amorphous Si91N9 at 2.399 g/cm³ by ML-r²SCAN+rVV10 (remark: a learned potential made the glass; the potential biases the coordination) -> mean coordination 3.9
RbY(SO4)2 (Pnna), at 300 K by ML-r2SCAN -> four phonon percent of heat carrying phonons scattering 14.3
As2BaCdZn (#67) by ML-r²SCAN+rVV10 -> electron mass (along c) 0.47 m_e
Ag4Ga16Ir3Si2Sn8 (#156) by ML-r2SCAN -> states at Fermi level with spin-orbit coupling 0.271 per eV per atom
Cl6CrY (#5) by ML-r²SCAN+U+rVV10 -> magnetic moment 0.392 μB/atom
Fr2LiAuCl6 (I4/mmm) by ML-HSE06 -> predicted least direct gap with spin-orbit coupling 2.42 eV
La12O24Sn3Tc (#148) by ML-r2SCAN -> electron mass (in the ab plane) 10.9 m_e
Pt5Y6 (#12) by ML-r2SCAN -> highest plasma frequency 3.26 eV
amorphous La45Ta28Al27 oxide by ML-r²SCAN with HSE06's shift (remark: a learned potential made the glass; this method failed a lab check) -> refractive index at 633 nm 1.986
ordered Sr0.125Ca0.875Mo0.125W0.875O4 (#15), 300 K by ML-r2SCAN -> median free path (heat carriers) 13.9 nm
CrGa11Pb4Te16 (#139) by ML-r²SCAN+rVV10 -> largest atomic moment 3.69 μB
MoO6Y2 (#68) by ML-r²SCAN+rVV10 -> predicted least direct gap 2.49 eV